According to ML-DFT-r2SCAN, Nb2AlGa4Fe2Pd3 (Cm) has an elastic constant (C12) of 105 GPa.
At the ML-r2SCAN+U level, BaC2NiO6 (R-3m) shows a distance to the next conduction band of its spin of 0.12 eV.